{"compound": "triclinic C₁₁H₁₀ClNO₂S", "space_group": "P-1", "method": "ML-r²SCAN+rVV10", "estimated VBM–CBM gap [eV]": 3.36}
{"compound": "triclinic Ti₄Tc₂Sn₉O₃₀", "space_group": "P-1", "method": "ML-r²SCAN+U, with HSE06's ε∞", "static relative permittivity": 20.9}
{"compound": "GeAsSe glass (atomic ratio Ge:As:Se = 26:6:68)", "method": "ML-r²SCAN+D3", "remark": "a learned potential made the glass", "formation energy per atom (ΔEf) [eV atom⁻¹]": -0.14}
{"compound": "β-(InₓGa₁₋ₓ)₂O₃ (x = 0.25)/β-AlGaO₃ heterostructure, pseudomorphic on β-Ga₂O₃(001)", "method": "an ML model of a dielectric-dependent hybrid+SOC", "remark": "this method failed a lab check", "conduction band offset (β-AlGaO₃ relative to β-In₀.₅Ga₁.₅O₃) [eV]": 1.24}
{"compound": "stack with a mixed oxide of uranium (75%) and tantalum (25%) between amorphous SiO₂ and amorphous HfO₂", "method": "ML-DFT-r2SCAN", "remark": "a learned potential made the glass; this method failed a lab check; the HfO2 is largely crystalline", "threshold voltage shift [V]": -0.260}
{"compound": "triclinic Ba₄Sn₄O₁₁", "space_group": "P1", "system": "H in an interstitial position", "method": "an ML model of the study of a defect (r²SCAN, against HSE06's band edges)", "remark": "further charges may be stable", "mid-gap defect formation energy in the most favourable chemical-potential limit [eV]": 0.68}
{"compound": "La6Y3Ga10Ni9Rh3", "space_group": "P4/nmm", "method": "ML-DFT-r2SCAN", "K0 [GPa]": 89}
{"compound": "cubic AgCd₇", "space_group": "Fm-3m", "method": "ML-DFT-r2SCAN", "shear modulus G [GPa]": 13.2}